A fitted model's guesses for materials that may not exist.

## monoclinic Rb2S2O3·H2O (C2/m, No. 12)
ML-r²SCAN results
electronic permittivity: 2.55

## monoclinic Br3 Li6 N1 (P21/c, No. 14)
ML-r²SCAN results
formation energy: -1.25 eV per atom

## rhombohedral Ag5 Bi3 Fe3 Ir4 (R-3m, No. 166)
ML-r²SCAN results
resistivity at 300 K: 39.2 μΩ cm

## amorphous Sb6Ge5S81Se8
ML-r2SCAN+rVV10 results
remark: a learned potential made the glass
density: 2.57 g/cm³

## a-Al2O3-ZrO2-SiO2 (35.3 mol% ZrO2 and 17.6 mol% SiO2, balance Al2O3)
ML-r2SCAN+rVV10 results
remark: a learned potential made the glass
Young's modulus: 137 GPa

## hexagonal P8 V3(0001) surface (P6/mmm, No. 191)
ML-GGA-PBEsol results
work function: 5.03 eV

## YHfPt (Pnma)
ML-r²SCAN results
formation energy: -0.97 eV per atom

## amorphous HfO2-doped WO3 (24 mol% HfO2)
ML-r²SCAN results
remark: a learned potential made the glass
static dielectric constant: 10.8

## orthorhombic Sr4Dy9Pb2Se9N7 (Pnma), Fe substitutional on Dy
ML-HSE results
remark: further charges may be stable; 4f levels left out
transition level above valence band (+1/0): 0.01 eV

## SrHf0.25Ti0.75O3/KNbO3 interface, pseudomorphic on KTaO3(001)
an ML model of a dielectric-dependent hybrid+SOC results
remark: this method failed a lab check
electron barrier from the first layer into the second: -0.74 eV

## a-Se75Ge11Sn7Te7
ML-r2SCAN+rVV10 results
remark: a learned potential made the glass
formation energy: -0.08 eV/atom

## orthorhombic As1 O4 V1(011) surface (C2221, No. 20), from the bulk band edges
ML-HSE results
ionization potential: 8.52 eV